ML-r2SCAN gives PdNi₂La₂ (space group Immm) a heat of formation of -0.4 eV/atom.

ML-HSE06 gives TbLiTe2 (space group P-421m) an ε_inf of 7.4.

ML-r2SCAN with hybrid band edges gives the amorphous Al₀.₇In₀.₃O₁.₅/Si heterojunction (remark: a learned potential made the glass; this method failed a lab check) a conduction band discontinuity (Al₀.₇In₀.₃O₁.₅ relative to Si) of 0.0 eV.

ML-r2SCAN predicts that Ti₂KSe₃ (space group P6₃/mmc) has an intrinsic resistivity at 300 K of 143 micro-ohm cm.

ML-HSE06 + spin-orbit coupling predicts that the interface of GaSb₀.₁₂₅As₀.₈₇₅ with Al₀.₇₅Ga₀.₂₅As₀.₆₈₇₅P₀.₃₁₂₅, strained to InP (001) (remark: this method failed a lab check) has a barrier height for holes going from GaAs₀.₈₇₅Sb₀.₁₂₅ to Al₀.₇₅Ga₀.₂₅As₀.₆₈₇₅P₀.₃₁₂₅ of 0.6 eV.

ML-r2SCAN, quasi-harmonic to first order gives La₃Sc₂In₄Si₆Rh₁₅ (space group Immm) a r²SCAN orientation-averaged coefficient of linear thermal expansion at 300 K of 10 ppm/K.

ML-r2SCAN+rVV10 gives the neutral point defect V_Na in UPbNa₂Te₄ (space group P2/m) (sodium-rich environment) an energy of formation of 2.3 eV.

ML-r2SCAN with hybrid band edges predicts that the amorphous Si₀.₉Y₀.₁O₀.₄₃N₁.₀₁/4H-SiC heterojunction (remark: a learned potential made the glass; this method failed a lab check) has a conduction band discontinuity (Si₀.₉Y₀.₁O₀.₄₃N₁.₀₁ relative to 4H-SiC) of 1.7 eV.

ML-RPBE predicts that the W₃Pd₉Ga₆ZnNb (100) surface (space group P4̄3m) has an E_ads of CH₃ (RPBE) of 0.6 eV.

ML-r2SCAN predicts that Co₂MgSb₂ (space group I4/mmm) has a shear modulus G of 28 GPa.

ML-HSE06 predicts that the (100) surface of Th8SbAs3O4N4 (space group C2/m) (from the bulk band edges) has a valence band maximum below the vacuum level of 3.5 eV.

ML-r2SCAN+rVV10 with HSE06 band edges gives P4/mmm Ba2Nb5O9(001) on P-4m2 CdZnTe2(100) [zincblende (110)] (remark: this method failed a lab check) an n-SBH of 0.2 eV.